Estimates, from a fitted model

# ML-estimated energy gap [electronvolts]; ML-estimated Debye temperature [kelvins]; ML-estimated formation enthalpy per atom [eV/atom]; ML-estimated incompressibility [GPa]; ML-estimated total thermal conductivity [W/(m K)]
Cd3As0.1P1.9 (P4_2/nmc): 0.57 224 -0.22 63 2.5
Al3AgTe5: 2.30 198 -0.54 38 1.4
SnTe1.92Se0.08: 0.43 157 -0.23 29 1.0
K3Rb6V3PtS14: 1.66 184 -1.19 19 0.76
NaGeGaO4: 5.13 366 -2.14 57 4.0
Li2HgO2: 3.30 260 -1.48 53 4.4
Sr0.16Ba7.84Sn4S15: 2.50 201 -1.68 34 0.9
Y2SeO2: 3.69 415 -3.57 110 8
Lu0.6Ho0.4VO4: 3.66 409 -3.15 140 6.5
Bi0.59Dy0.41VO4: 2.60 340 -2.44 110 2.1
H4La2CoO6: 3.02 377 -2.16 71 1.8
Tl4SnSe4: 1.21 114 -0.41 19 0.28
Y2CuBi2O7: 1.80 332 -2.31 90 1.9
Cs8Ba2IrCl16: 2.28 133 -2.11 15 0.48
Te0.9Al0.1O2: 3.70 275 -1.30 48 1.8
NaGa2AgSe4 (I-42d): 2.05 189 -0.75 42 0.9
Na3HO0.06Se0.94: 3.38 333 -0.86 28 1.8
CuAlHg0.5Pd1.5Te4: 0.69 183 -0.40 45 1.1
GaCuSe1.9S0.1: 1.69 268 -0.59 69 3.6
Lu0.74Tm0.26VO4: 3.66 409 -3.14 140 6.2
Ag3Sb0.8Ge0.2S4: 1.50 181 -0.18 41 0.38
CrBi2Br2O11: 2.68 239 -0.68 43 1.1
Lu0.29Nd0.71VO4: 3.54 395 -3.15 120 6.0
MgAl4Se7: 3.47 256 -1.19 42 1.9
Ba2.7Cu0.3CdN2O: 1.03 229 -1.13 58 1.1
In2SiBaS6: 3.10 245 -1.19 38 0.77
K3Ta2FeSe11: 1.28 155 -0.84 19 0.8
Nb6VAs3O25: 3.16 454 -2.36 90 2.5
FeSb2Br: 0.67 205 -0.28 42 2.2
Dy2CN1.96Cl0.04O2 (P-3m1): 4.57 315 -2.37 130 4.8
Tm2Zn0.15Cd0.85S4: 2.55 245 -1.89 75 2.8
CsMg2Nb3O10: 3.74 412 -2.89 90 1.5